Approximate values from a learned model for real and hypothetical materials:

compound & space group & method & remark & result \\
\hline
FePt$_2$SbO$_8$ & P2, monoclinic & ML-r²SCAN+U & - & electron effective mass 2.0 electron masses \\
film of Nb$_3$Te$_4$(11$\bar{2}$0) on AlSb(110) & - & ML-r²SCAN+rVV10 & this method failed a lab check & work of separation 0.6 J/m² \\
Ta$_2$GaC(0001)/RbF(100) stack & - & ML-r²SCAN+rVV10 with HSE06 band edges & this method failed a lab check & electron barrier 1.3 eV \\
NiRaGaF$_7$ & P2/c, monoclinic & ML-r²SCAN+U and HSE06 & - & static dielectric constant 8 \\